These calculated values have been blurred a little, so none is exact.

As for B on Si's site next to B on Si's site in diamond cubic Si (Fd-3m), the ΔE relative to the closest pair (lowest found, q = -2, d = 3.85 Å) with approximate r2SCAN comes out at about -0.83 eV.
Applied to WS2(0001) covered by cubic GaN(111)A, approximate r2SCAN+rVV10 with HSE06 band edges gives the valence band step from WS2 to GaN as -2.1 eV.
Modelling vacancy-mediated In diffusion on the Ta sublattice in bcc tantalum metal with approximate r2SCAN, one finds that the activation energy of the diffusion coefficient is 4.11 eV.
If approximate HSE06 is used for a nearest-neighbor C(B)–H(i) pair in hexagonal boron nitride, the resulting metastable E_CBM - E(2+/+) is 3.2 eV.
What does approximate r2SCAN+rVV10 with HSE06 band edges give for the valence band step from LaYO3 to SrTa4O11 of LaYO3(001) covered by SrTa4O11(10-12)? about -0.36 eV.
